Rb5TlF6 (space group C2/m)
functional: ML-r2SCAN
me*: 1.29 m_0